Compound & Symmetry & Functional & Elastic constant C$_{44}$ [GPa] \\
\hline
Y2TiAgN & P4/mmm & ML-DFT-r2SCAN & 57.3 \\